These calculated values have been blurred a little, so none is exact.

The approximate DFT-HSE06 functional places the donor ionization energy (0/+) for P on Si's site next to a vacancy of Si in ZrSiO4 (I41/amd) (remark: P_Si–v_Si(+1) can rearrange into a lower defect; the host may rearrange around P_Si–v_Si(+1); P_Si–v_Si can rearrange into a lower defect) at 3.91 eV.
If you need the (-/0) level's depth below the conduction band minimum for a pair made of an Au substitutional and a S substitutional in c-Si, approximate DFT-HSE06 gives about 0.03 eV.
If approximate DFT-HSE06 is used for a pair made of Be replacing Al and a N vacancy defect in wurtzite AlN (P63mc), the resulting (+/2+) level's depth below the conduction band minimum is about 3.8 eV.
Property: (-/0) level's depth below the conduction band minimum; system: B replacing C in 3C-SiC; approximate DFT-HSE06 value: about 1.73 eV.
We consider a pair made of F replacing O and Zr replacing Al in sapphire (Al2O3) (remark: some electrons of F_O–Zr_Al(-3) may be the host's own), for which the approximate DFT-HSE06 (3-/2-) level's depth below the conduction band minimum is about 0.4 eV.
With exchange and correlation described by approximate DFT-HSE06, the (4-/2-) level's depth below the conduction band minimum for C on O's site next to Si on Hf's site in HfO2 (Pca21) (remark: some electrons of C_O–Si_Hf(-4) may be the host's own) is about 0.46 eV.
This section concerns Sc on Hf's site next to W on Hf's site in monoclinic HfO2 (P21/c), whose donor ionization energy (0/+) in approximate DFT-HSE06 is about 3.1 eV.
The short answer is that the approximate DFT-HSE06 (-/0) level's depth below the conduction band minimum for Zr vacancy in monoclinic ZrO2 (P21/c) (remark: the host may rearrange around v_Zr(0); the host may rearrange around v_Zr(-1); v_Zr can rearrange into a lower defect) is 3.3 eV.
For the (-/0) level's depth below the conduction band minimum of a pair made of Zr replacing Y and H at an interstitial site in bixbyite Y2O3, approximate DFT-HSE06 yields -0.08 eV.
The approximate DFT-HSE06 donor ionization energy (0/+) for a pair made of a P substitutional and a Zn substitutional in diamond cubic Si (Fd-3m) (remark: at or just beyond a band edge in HSE06) is 1.1 eV.
Checked the approximate DFT-HSE06 donor ionization energy (0/+) for Ag on Zn's site next to Sn on Zn's site in wurtzite ZnO (P63mc) (remark: at or just beyond a band edge in HSE06) and got 0.0 eV.
If you need the (-/0) level's depth below the conduction band minimum for Zn on Al's site next to a vacancy of N in wurtzite AlN (P63mc), approximate DFT-HSE06 gives 1.2 eV.
Approximate DFT-HSE06 | a pair made of Na replacing Mg and a Mg vacancy defect in rock salt MgO | donor ionization energy (0/+) | 6.65 eV
The approximate DFT-HSE06 data give the (-/0) level's depth below the conduction band minimum for a pair made of Ti replacing Si and a native C interstitial in 4H-SiC (P63mc) as 0.7 eV.
Entry for Ga on As's site next to interstitial Li in zinc-blende GaAs (F-43m): approximate DFT-HSE06 (-/0) level's depth below the conduction band minimum = 1.04 eV.
